* Ca4SiSb (P4/mmm): ML-r2SCAN meta-GGA bulk modulus K 37.5 GPa
* Sb3AsSe5S (P3m1): ML-r2SCAN+rVV10 bulk modulus K 32.9 GPa
* silver gold antimonide (Ag2AuSb) (I4/mmm): ML-r2SCAN meta-GGA bulk modulus K 95 GPa
* C18H26N2O10P2 (P-1): ML-r2SCAN+rVV10 bulk modulus K 17.8 GPa
* Zr5Ge20Sb12As18 (P-3m1): ML-r2SCAN meta-GGA bulk modulus K 49.5 GPa
* cesium mercury tin selenide (Cs2HgSnSe4) (P-1): ML-r2SCAN meta-GGA bulk modulus K 13.8 GPa
* zinc aluminum niobium oxide (Zn4Al3NbO8) (Fmm2): ML-r2SCAN meta-GGA bulk modulus K 154 GPa
* Ba3Ti2SiO9 (I-42m): ML-r2SCAN meta-GGA bulk modulus K 128 GPa
* intermetallic KAuHg3 (Cmcm): ML-r2SCAN+rVV10 bulk modulus K 35.4 GPa
* barium uranium oxide (Ba3UO6) (P21/c): ML-r2SCAN meta-GGA bulk modulus K 86 GPa
* intermetallic VAl6Ag (P4/mmm): ML-r2SCAN meta-GGA bulk modulus K 104 GPa
* Pb2SnSe4 (P21/c): ML-r2SCAN meta-GGA bulk modulus K 19.4 GPa
* BeSeO3·6H2O (R3): ML-r2SCAN+rVV10 bulk modulus K 26.7 GPa
* thallium germanide (TlGe2) (P-3m1): ML-r2SCAN meta-GGA bulk modulus K 34.5 GPa
* cadmium metaniobate (CdNb2O6) (Immm): ML-r2SCAN meta-GGA bulk modulus K 191 GPa
* Li6Mg2GeS6 (R-3): ML-r2SCAN meta-GGA bulk modulus K 53 GPa